Surrogate-model predictions

| Compound | Theory | Remark | Work of separation [J m-2] |
|---|---|---|---|
| Fm-3m Co2FeSi(110) on Fm-3m Au(100) | surrogate r2SCAN+rVV10 | - | 3.03 |
| P4/nmm PrOCl(001) on P4/nmm LaSF(001) | surrogate r2SCAN+rVV10 | - | 0.89 |
| Fm-3m LiBr(100) on I-4 ZnGa2Te4(100) | surrogate r2SCAN+rVV10 | - | 0.16 |
| Zr-terminated CaZrO3(010) with a CoAl(110) overlayer | surrogate r2SCAN+rVV10 | this method failed a lab check: a work of adhesion's change between two substrates | 1.44 |
| fcc Au(111)/tetragonal CuGaSe2(101) | surrogate r2SCAN+rVV10 | this method failed a lab check: work of separation | 1.04 |
| P6/mmm LaGa2(0001) on Cmc21 Ag5SbS4(010) | surrogate r2SCAN+rVV10 | this method failed a lab check: work of separation | 2.35 |
| Pnnm FeP2(101) on Pa-3 SrN2O6(100) | surrogate r2SCAN+rVV10 | - | 0.47 |
| orthorhombic KAuO2(001)/cubic ScPtSb(110) | surrogate r2SCAN+rVV10 | - | 0.29 |
| Al-terminated Nb2AlC(0001) with a CuZn(110) overlayer | surrogate r2SCAN+rVV10 | this method has passed no lab check, and failed one on pairs that react | 2.92 |
| cubic TaN(100)/rhombohedral Bi2GeTe4(0001) | surrogate r2SCAN+rVV10 | this method failed a lab check: work of separation | 0.93 |
| tetragonal TiH2(101)/TaN(11-20) (P-62m) | surrogate r2SCAN+rVV10 | - | 2.88 |
| pyrite-type PdAs2(100)/cubic SrSe(100) | surrogate r2SCAN+rVV10 | this method failed a lab check: work of separation | 0.6 |
| Fm-3m Pd(110) on Fm-3m ThP(100) | surrogate r2SCAN+rVV10 | - | 3.41 |
| hexagonal Zr(0001)/hexagonal ScTe(10-11) | surrogate r2SCAN+rVV10 | - | 2.36 |
| α-MoGe2(101)/hexagonal Pt2Ge(10-10) | surrogate r2SCAN+rVV10 | - | 3.14 |
| β′-TaRu(101)/hexagonal BeO(11-20) | surrogate r2SCAN+rVV10 | this method failed a lab check: work of separation | 1.12 |